# ML estimates

ML-HSE06 run on In2VO4(AsO4) in Pmmn, No. 59, vanadium vacancy (Vac_V) (remark: further charges may be stable) finished: E(0/1+) - E_VBM = 2.03 eV
ML-r²SCAN with HSE06 band edges run on HgCdO2 in R-3m, No. 166, Er-for-Cd substitution (ErCd) (remark: further charges may be stable; 4f levels left out) finished: E(0/1+) - E_VBM = 1.74 eV
ML-r²SCAN with HSE06 band edges run on CaO2 (calcium dioxide) in C2/c, No. 15, Cl-for-O substitution (ClO) (remark: further charges may be stable) finished: E(0/1+) - E_VBM = 1.52 eV
ML-HSE06 run on MgP2 in Pna21, No. 33, P vacancy (VP) (remark: further charges may be stable) finished: E(0/1+) - E_VBM = 1.18 eV